A fitted model's guesses for known or invented materials.

La6CuSn2 [Fm-3m]; ML-DFT-r2SCAN; estimated band gap 0.00 eV
RbTlNpF6 [P312, no. 149]; ML-DFT-r2SCAN; estimated band gap 1.98 eV
Ni5Ir10Au3 [P4/mmm, no. 123]; ML-DFT-r2SCAN; estimated band gap 0.00 eV
ordered NaLa2Si1.5Sn4.5 [R-3, no. 148]; ML-DFT-r2SCAN; estimated band gap 0.00 eV